Machine-learning estimates for known or invented materials (not first-principles results).

compound, symmetry, method, lowest volume plasmon energy Ep [eV]
NaTi3Ag4, R-3m, ML-r²SCAN, 10
yttrium iridium hafnium silicide YIrHfSi2, "P4/nmm, tetragonal", ML-r²SCAN, 18
Hf-Ti-In compound HfTi4In, "C2/m, monoclinic", ML-r²SCAN, 16
yttrium palladium copper silicide Y4PdCu2Si, "R-3m, rhombohedral", ML-r²SCAN, 13
tantalum gallium carbide Ta4GaC3, "P63/mmc, hexagonal", ML-r²SCAN, 22
lutetium rhodium phosphide Lu3Rh4P4, "Immm, orthorhombic", ML-r²SCAN, 19
potassium cerium selenide KCe2Se6, "Immm, orthorhombic", ML-r2SCAN+rVV10, 15
Sc-Pd compound Sc3Pd, "Immm, orthorhombic", ML-r²SCAN, 12
lanthanum rhodium gold sulfide LaRh2Au2S2, "I-42m, tetragonal", ML-r²SCAN, 15
La-Sn-Zn-Ga compound La2SnZn3Ga4, "P-4m2, tetragonal", ML-r²SCAN, 13
calcium iridium boride Ca2Ir2B, "Immm, orthorhombic", ML-r²SCAN, 11
InAg6Al5, Pbcm, ML-r²SCAN, 12
La-Pt-Zn compound LaPt3Zn2, "P6/mmm, hexagonal", ML-r²SCAN, 11
Sc-Pt-Rh compound Sc8Pt2Rh, "C2/m, monoclinic", ML-r²SCAN, 13
Ti3Fe2Pt, P4/mmm, ML-r²SCAN, 14
Hf2SiC, "P63/mmc, hexagonal", ML-r²SCAN, 19
Cu-Pt-Al compound Cu5PtAl2, "Pbam, orthorhombic", ML-r²SCAN, 17
VLaMo, I4mm, ML-r²SCAN, 11
Zr-Zn-In-Co compound Zr5Zn3In2Co10, "Pm, monoclinic", ML-r²SCAN, 15
Sc12Si2Sb4Se3S3, "R3, rhombohedral", ML-r²SCAN, 17
Ba7SrCu2Ag3, P-1, ML-r2SCAN+rVV10, 7
Pd-Ti compound Pd2Ti, "C2/m, monoclinic", ML-r²SCAN, 10
AcMgAu2Ge, I-4m2, ML-r²SCAN, 12
Zr2GeGdO, "P4/mmm, tetragonal", ML-r2SCAN+rVV10, 15